All values below are estimates from a machine-learned model of what the named method would give, not calculations or measurements. Some random noise has been added.

Surrogate r2SCAN segregation energy (minimum dopant energy over interface sites minus its energy within the semiconductor) for the Ru (hcp)/SiGe(110) heterointerface hosting substitutional S on the Si site (remark: an idealized interface): -2.6 eV.
For interstitial B at the interface that SiGe(001) forms with GdSi (remark: an idealized interface), we find the surrogate r2SCAN dopant segregation energy (best interface site relative to the semiconductor interior, negative if the interface is preferred) to be -3.2 eV.
For Mg(0001) on B-ended ScB2(11-21) (aluminium diboride structure) with an amount of S equivalent to 3/4 ML between them (remark: this method has passed no lab check, and failed one on pairs that react), surrogate r2SCAN+rVV10 gives the relaxed work of adhesion as about 1.6 J/m².
What does surrogate r2SCAN give for the interfacial segregation energy (energy at the preferred interface site, taking the semiconductor interior as zero) of the Ge-on-Si substitution sitting between the YIn3 film and the Si(001) surface (remark: an idealized interface)? 0.0 eV.
Property: incremental interstitial binding energy; system: an interstitial C atom bound to a dopant-vacancy complex of composition Ga4V in Ge (Fd-3m) (remark: all defects neutral); surrogate HSE06 value: about 5.4 eV.
Property: pair dissociation energy (energy needed to split the neutral pair into isolated neutral defects); system: a single Pd adatom directly beside an adsorbed Ta atom in monolayer MoSe2; surrogate HSE06 value: 2.0 eV.
The relaxed work of separation (cost per unit area of detaching the film, with the impurity on the more favourable face) obtained with surrogate r2SCAN+rVV10 for Ag(111) deposited over an amount of S equivalent to 1/2 ML on LaGaO3(010) (orthorhombic perovskite structure) (remark: this method failed a lab check: a work of adhesion's change between two substrates) is about 1.2 J/m2.
For reference, the surrogate HSE06 neutral-state binding energy for the nearest-neighbour pair of an extra W atom between lattice sites and Sc on the Ge sublattice in SiGe is 1.9 eV.
The surrogate HSE06 data give the neutral binding energy (referenced to the two isolated neutral defects, positive if pairing is favoured) for the 1NN complex of Zr at an interstitial site with an empty Zn lattice site in zinc-blende ZnSe as 5.1 eV.
When one N atom in place of a host Si atom at an interface site in the Pd3P/SiGe(001) stack (remark: an idealized interface) is treated with surrogate r2SCAN, the energy of segregation (dopant at the optimal interface site minus dopant in the semiconductor) is about -1.4 eV.
Q: What is the surrogate HSE06 pair binding strength (energy by which the neutral pair lies below its separate neutral constituents) for interstitial Ag and the Au_i defect on neighbouring sites in Si? A: about 1.5 eV.
Within surrogate HSE06, the binding energy (energy released when two neutral defects form a neutral pair) for Ni substituting for Ge directly beside one Zn atom in an interstitial position in SiGe (F-43m) comes to about 1.61 eV.
The surrogate HSE06 defect-pair binding energy for a defect pair in germanium with interstitial Zr next to S at an interstitial site (remark: all defects neutral) is 1.27 eV.
